Formula; Symmetry; Case; Functional; Work function Φ [eV]
PdCo2; Cmmm; (511) surface; ML-r2SCAN; 4.78